Estimated by a model fitted to DFT

compound, method, remark, work of separation [J/m²]
tetragonal ditantalum silicide (101)/tetragonal iron platinum (101) stack, surrogate r2SCAN+rVV10, -, 3.89
Pm-3m HfIr3(100) on R-3m B6P(01-12), surrogate r2SCAN+rVV10, this method failed a lab check: work of separation, 4.52
fcc gold(100)/orthorhombic Ru₄Si₃(001) stack, surrogate r2SCAN+rVV10, -, 2.81
delafossite PtCoO₂(0001)/monoclinic niobium ditelluride (201̄) stack, surrogate r2SCAN+rVV10, -, 2.68
rhombohedral LiPb(011̄2)/cubic strontium titanate (110) stack, surrogate r2SCAN+rVV10, this method failed a lab check: work of separation, 0.95
cubic MgAu(111)/cubic MgPd(110) stack, surrogate r2SCAN+rVV10, -, 2.1
Fm-3m VH2(110) on C2/m Al2O3(100), surrogate r2SCAN+rVV10, this method failed a lab check: work of separation, 1.21
R-3m Bi(01-12) on Pm-3m ScPd3(110), surrogate r2SCAN+rVV10, -, 2.16
tetragonal Hf₃Si₂(100)/cubic cobalt disilicide (110) stack, surrogate r2SCAN+rVV10, -, 3.94
tetragonal tantalum dioxide (100)/rhombohedral aluminum fluoride (0001) stack, surrogate r2SCAN+rVV10, this method failed a lab check: work of separation, 1.76
P42/mnm SnO2(110) on P21/c Ba3P14(010), surrogate r2SCAN+rVV10, -, 1.26
P63/mmc Ta2GaC(0001) on Fm-3m SrSe(100), surrogate r2SCAN+rVV10, this method failed a lab check: work of separation, 1.2
cubic TiRu(100)/MAX-phase V₂GaC(101̄0) stack, surrogate r2SCAN+rVV10, -, 3.38
cubic magnesium ditelluride (100)/tetragonal AgYTe₂(001) stack, surrogate r2SCAN+rVV10, -, 0.73
titanium dioxide (101) (I4₁/amd)/chalcopyrite CuBS₂(101) stack, surrogate r2SCAN+rVV10, -, 0.78
cubic Mo₃Ge(110)/cubic TmAu(110) stack, surrogate r2SCAN+rVV10, -, 3.42
orthorhombic barium carbonate (101)/tetragonal barium peroxide (001) stack, surrogate r2SCAN+rVV10, -, 0.42
tetragonal Nb₃B₂(100)/cubic trimolybdenum silicide (100) stack, surrogate r2SCAN+rVV10, -, 4.6
Im-3m V(100) on P6/mmm YGa2(10-11), surrogate r2SCAN+rVV10, -, 3.03
MAX-phase Ti₂AlN(0001)/ZrSi2-type hafnium digermanide (010) stack, surrogate r2SCAN+rVV10, -, 4.63
B2 TbMg(110)/monoclinic lanthanum tantalate (100) stack, surrogate r2SCAN+rVV10, this method failed a lab check: work of separation, 1.42
cubic ruthenium monosilicide (100)/orthorhombic platinum dioxide (100) stack, surrogate r2SCAN+rVV10, -, 3.25
tetragonal Ti₃Ge(110)/cubic iron(110) stack, surrogate r2SCAN+rVV10, -, 4.02
P4/mbm Hf3Si2(110) on Fm-3m Co2FeAl(100), surrogate r2SCAN+rVV10, -, 4.8